Surrogate-model predictions for real and hypothetical materials.

Within ML-r2SCAN, Bi in Cu at 550 K is found to have a grain boundary segregation free energy of -1.04 eV.

Within ML-r2SCAN, Tl in the Ru matrix (T = 550 K) is found to have a grain boundary segregation free energy of -0.97 eV.

N in the Cu matrix (T = 400 K) was studied in ML-r2SCAN, where its grain boundary segregation free energy equals -0.68 eV.

Cd in Al at 550 K was studied in ML-r2SCAN, where its grain boundary segregation free energy equals -0.38 eV.

Within ML-r2SCAN, H in the Co matrix (T = 700 K) is found to have a grain boundary segregation free energy of -0.21 eV.

Within ML-r2SCAN, Li in Ag at 700 K is found to have a grain boundary segregation free energy of -0.09 eV.

Hg in the Ru matrix (T = 500 K) was studied in ML-r2SCAN, where its grain boundary segregation free energy equals -0.91 eV.

Zr in the Mo matrix (T = 650 K) was studied in ML-r2SCAN, where its grain boundary segregation free energy equals -0.61 eV.

Within ML-r2SCAN, Y in the Au matrix (T = 450 K) is found to have a grain boundary segregation free energy of -0.48 eV.

Ba in Pd at 400 K was studied in ML-r2SCAN, where its grain boundary segregation free energy equals -1.51 eV.

Within ML-r2SCAN, B in the Co matrix (T = 900 K) is found to have a grain boundary segregation free energy of -1.42 eV.

Within ML-r2SCAN, Tl in Ag at 600 K is found to have a grain boundary segregation free energy of -0.24 eV.

Si in Ni at 900 K was studied in ML-r2SCAN, where its grain boundary segregation free energy equals -0.38 eV.

Within ML-r2SCAN, Ta in the Rh matrix (T = 700 K) is found to have a grain boundary segregation free energy of -0.18 eV.

Within ML-r2SCAN, Ca in the Mo matrix (T = 400 K) is found to have a grain boundary segregation free energy of -1.53 eV.

Ir in the Pd matrix (T = 550 K) was studied in ML-r2SCAN, where its grain boundary segregation free energy equals -0.14 eV.

Within ML-r2SCAN, Bi-doped hcp-Co at 500 K is found to have a grain boundary segregation free energy of -0.96 eV.

Within ML-r2SCAN, Ge in Pd at 550 K is found to have a grain boundary segregation free energy of -0.61 eV.

Within ML-r2SCAN, Ir in the Ti matrix (T = 450 K) is found to have a grain boundary segregation free energy of -0.54 eV.

Ru in the Ir matrix (T = 700 K) was studied in ML-r2SCAN, where its grain boundary segregation free energy equals -0.07 eV.

Br in the Au matrix (T = 400 K) was studied in ML-r2SCAN, where its grain boundary segregation free energy equals -0.63 eV.

Mn in the Ti matrix (T = 800 K) was studied in ML-r2SCAN, where its grain boundary segregation free energy equals -0.17 eV.

Tl in the Ni matrix (T = 650 K) was studied in ML-r2SCAN, where its grain boundary segregation free energy equals -0.97 eV.

B in the Ru matrix (T = 550 K) was studied in ML-r2SCAN, where its grain boundary segregation free energy equals -1.67 eV.

Within ML-r2SCAN, N in the Rh matrix (T = 750 K) is found to have a grain boundary segregation free energy of -0.87 eV.

Ir in the Au matrix (T = 600 K) was studied in ML-r2SCAN, where its grain boundary segregation free energy equals -0.06 eV.

Within ML-r2SCAN, Ru in the Mo matrix (T = 450 K) is found to have a grain boundary segregation free energy of -0.99 eV.

Hf in Pd at 750 K was studied in ML-r2SCAN, where its grain boundary segregation free energy equals 0.00 eV.

Within ML-r2SCAN, Sn-doped hcp-Co at 550 K is found to have a grain boundary segregation free energy of -0.57 eV.

Within ML-r2SCAN, Ni in Ru at 450 K is found to have a grain boundary segregation free energy of -0.37 eV.

Within ML-r2SCAN, Hf in the Ag matrix (T = 750 K) is found to have a grain boundary segregation free energy of -0.08 eV.

Within ML-r2SCAN, Cr in the W matrix (T = 550 K) is found to have a grain boundary segregation free energy of -0.63 eV.